Within ML-r2SCAN, Ta alloyed with Pd (T = 400 K) is found to have a Gibbs energy of GB segregation of -0.58 eV. Mo alloyed with P (T = 900 K) was studied in ML-r2SCAN, where its Gibbs energy of GB segregation equals -1.75 eV. Within ML-r2SCAN, Zn in Ni at 600 K is found to have a Gibbs energy of GB segregation of -0.17 eV. Within ML-r2SCAN, Cd in Cu at 450 K is found to have a Gibbs energy of GB segregation of -0.52 eV. Pt alloyed with Zr (T = 500 K) was studied in ML-r2SCAN, where its Gibbs energy of GB segregation equals -0.21 eV. Within ML-r2SCAN, Ta alloyed with Pd (T = 550 K) is found to have a Gibbs energy of GB segregation of -0.54 eV. Pd alloyed with Mo (T = 750 K) was studied in ML-r2SCAN, where its Gibbs energy of GB segregation equals -0.17 eV. Sc in W at 800 K was studied in ML-r2SCAN, where its Gibbs energy of GB segregation equals -0.70 eV. Within ML-r2SCAN, K in Ti at 650 K is found to have a Gibbs energy of GB segregation of -0.51 eV. Ti in Ru at 450 K was studied in ML-r2SCAN, where its Gibbs energy of GB segregation equals -0.28 eV. Pt solute in hcp Co at 750 K was studied in ML-r2SCAN, where its Gibbs energy of GB segregation equals -0.24 eV. Within ML-r2SCAN, Rh in Pd at 600 K is found to have a Gibbs energy of GB segregation of -0.11 eV.